Machine-learning estimates, not calculations

Within ML-predicted r²SCAN+rVV10, an orthorhombic ZrGe(001)/hexagonal Hf$_{5}$Ge$_{3}$(0001) stack is found to have an ideal work of separation (W$_{sep}$) of 3.15 J m-2. a tetragonal AlGaAs$_{2}$(112) [zincblende (110)]/orthorhombic LaScO$_{3}$(001) stack was studied in ML-predicted r²SCAN+rVV10, where its ideal work of separation (W$_{sep}$) equals 1.69 J m-2. the Al(001)/Ta-terminated Ta$_{2}$B(001) interface was studied in ML-predicted r²SCAN+rVV10 (remark: this method has passed no lab check, and failed one on pairs that react), where its separation work equals 3.73 J m-2. Within ML-predicted r²SCAN+rVV10, an orthorhombic CrB(021)/orthorhombic FeAl$_{3}$Si$_{2}$(110) stack is found to have an ideal work of separation (W$_{sep}$) of 4.66 J m-2.